Estimates for ideal, clean interfaces

orthorhombic InS(010) covered by trigonal La₂O₃(01-11) was studied in ML-r2SCAN+rVV10, where its ideal work of separation equals 1.05 J/m2. Within ML-r2SCAN+rVV10, P63/mmc Ho(0001) on R-3m PdCoO2(0001) is found to have an ideal work of separation of 5.9 J/m2. Within ML-r2SCAN+rVV10, P-421m BaTe3(100) on P-3m1 SrMg2As2(10-11) is found to have an ideal work of separation of 0.55 J/m2. Within ML-r2SCAN+rVV10, Pm-3m TiIr3(100) on I-4 Cu2ZnSnS4(100) (remark: this method failed a lab check: work of separation) is found to have an ideal work of separation of 3.18 J/m2.